Estimated by a model fitted to DFT

diamond cubic Si (space group Fd-3m), Ge on Si's site next to interstitial Cl by ML-HSE → binding energy (positive if they attract) (Fermi level at mid-gap) -0.05 eV
2H-WSe2 (space group P63/mmc), S on Se's site next to a vacancy of Se by surrogate HSE → binding energy (positive if they attract) (between neutral defects) 0.02 eV